Estimated by a model fitted to DFT

With ML-predicted HSE06, we obtain for the Cl interstitial immediately neighbouring Hf occupying one Sc site in cubic Sc2O3 (Ia-3) (remark: shallow levels aren't counted) an energy of the +2/+1 transition below the conduction band bottom of 3.02 eV.

Calculations on a nearest-neighbor pair of Br at an O site and Ba on the Hf site in monoclinic HfO2 (P21/c) with estimated HSE06 (remark: shallow levels aren't counted) yield a ε(+3/+1) above the valence band maximum of 0.89 eV.

Calculations on Sc on Si's site next to a vacancy of Si in low quartz (SiO2) with estimated HSE06 yield a binding energy for Sc_Si(-1) + v_Si(-4) → Sc_Si–v_Si(-5) of -1.42 eV.

Calculations on an extra, interstitial Cu atom beside Ta replacing a Zn atom in wurtzite ZnO with ML-HSE06 yield a binding energy of the neutral pair of -0.18 eV.

Calculations on substitutional F on the As sublattice diffusing with a As vacancy in the +3 charge state in GaAs (F-43m) (zinc-blende) with ML-HSE06 yield an activation energy for migration of 2.28 eV.

Calculations on the 1NN complex of the Cr interstitial with Mg on the Ga sublattice in wurtzite GaN with ML-estimated HSE06 (remark: shallow levels aren't counted) yield a ε(+1/0) referenced to the valence band edge of 2.25 eV.

With surrogate HSE06, we obtain for the Co interstitial with As occupying one Si site as its nearest neighbour in diamond cubic Si (Fd-3m) (remark: shallow levels aren't counted) a position of the +2/+1 level above the VBM of 0.66 eV.

With ML-predicted HSE06, we obtain for In replacing a C atom next to S substituting for C in 4H-SiC an energy gain upon In_C(+1) + S_C(+2) → In_C–S_C(+3) of -0.43 eV.

Calculations on a single As atom replacing N and the Mg-on-Al substitution side by side in wurtzite AlN (P63mc) with ML-estimated HSE06 yield a binding energy (positive if they attract) (Fermi level at the valence band's top) of 2.75 eV.

Calculations on the Ca_La-Sb_Al complex in rhombohedral perovskite LaAlO3 with estimated HSE06 yield a binding energy (attraction positive) for Ca_La(-1) + Sb_Al(0) → Ca_La–Sb_Al(-1) of 0.17 eV.

With surrogate HSE06, we obtain for the La_Zr-Sc_Hf pair in HfZrO4 (Pc) (an ordered alloy) a binding energy (positive if they attract) (between neutral defects) of 0.98 eV.

Calculations on vacancy-mediated Lu_Ru (V_Ru partner) in Ru (P63/mmc) (hcp) with surrogate r2SCAN yield a long-range migration barrier of 2.7 eV.

With estimated HSE06, we obtain for the Mg_Zr-W_Zr complex in monoclinic ZrO2 (P21/c) a binding energy associated with Mg_Zr(-2) + W_Zr(-1) → Mg_Zr–W_Zr(-3) of -0.25 eV.

Calculations on the Ni_Al-V_O complex in alpha-Al2O3 (R-3c) with estimated HSE06 yield a binding energy of the neutral pair of 3.45 eV.

With surrogate r2SCAN, we obtain for Ru_i^+1 in Ge (diamond-cubic) an energy barrier for diffusion (excluding formation) of 0.55 eV.

With estimated HSE06, we obtain for Ca on In's site next to a vacancy of O in cubic In2O3 a defect-pair binding energy for Ca_In(-1) + v_O(+2) → Ca_In–v_O(+1) of 1.02 eV.

With estimated HSE, we obtain for vanadium (V, which isn't a vacancy) on Si's site next to Zn on Si's site in zinc-blende SiGe (F-43m) (an ordered alloy) a binding energy (positive if they attract) (vanadium_Si(0) + Zn_Si(-2) → vanadium_Si–Zn_Si(-2)) of 0.16 eV.

With surrogate r2SCAN, we obtain for Zn interstitial with charge +2 in diamond a diffusion barrier of 1.51 eV.

Calculations on a copper atom occupying a germanium site paired with lithium at a germanium site in rutile GeO2 with ML-predicted HSE06 (remark: shallow levels aren't counted) yield a ε(-1/-2) referenced to the valence band edge of 1.38 eV.

Calculations on the 1NN complex of substitutional Nb on the Mo site with Hf substituting for Mo in 2H-MoS2 (P63/mmc) with estimated HSE06 yield a charge-neutral pair binding energy of -0.04 eV.

Calculations on I on F's site next to Ti on Ca's site in alpha-CaF2 with ML-predicted HSE06 yield a binding energy of the complex formed via I_F(-1) + Ti_Ca(0) → I_F–Ti_Ca(-1) of 1.32 eV.

Calculations on an Ag_La substitution paired with an O atom at an interstitial site in hexagonal La2O3 (P-3m1) with ML-predicted HSE06 yield a binding energy (positive if they attract) (Ag_La(-2) + O_i(0) → Ag_La–O_i(-2)) of 0.37 eV.

Calculations on substitutional Se on the C sublattice diffusing with a C vacancy in rock-salt TaC with ML-r2SCAN yield a kinetic barrier to long-range diffusion of 4.01 eV.

With ML-estimated HSE06, we obtain for substitutional La on the Ti site adjacent to Se at a site normally held by O in rutile TiO2 a neutral-state association energy of 0.59 eV.